Machine-learning estimates, not calculations

According to estimated r²SCAN+rVV10, W(111) [Pm-3n] grown on orthorhombic Rb2PtS2(011) (remark: this method failed a lab check: work of separation) has a work of separation W_sep of 1.53 J/m^2. At the estimated r²SCAN+rVV10 level, R-3m NaScO2(10-14) on F-43m GaP(110) shows a work of separation W_sep of 0.46 J/m^2. According to estimated r²SCAN+rVV10, InSe(0001) [P-6m2] grown on rhombohedral CuRhO2(10-14) has a work of separation W_sep of 0.33 J/m^2. At the estimated r²SCAN+rVV10 level, Cmcm TiSi2(001) on P63/mmc CuAlO2(10-10) (remark: this method failed a lab check: work of separation) shows a work of separation W_sep of 0.87 J/m^2. According to estimated r²SCAN+rVV10, Pm-3n V3Ge(110) on Fd-3m LaRh2(110) has a work of separation W_sep of 4.74 J/m^2. At the estimated r²SCAN+rVV10 level, hexagonal Dy(10-10) grown on tetragonal Ni2B(211) shows a work of separation W_sep of 3.89 J/m^2. According to estimated r²SCAN+rVV10, tetragonal XeIF7(001) grown on cubic BP(100) has a work of separation W_sep of 1.4 J/m^2. According to estimated r²SCAN+rVV10, hexagonal WS2(0001) grown on hexagonal CdS(0001)A has a work of separation W_sep of 0.27 J/m^2.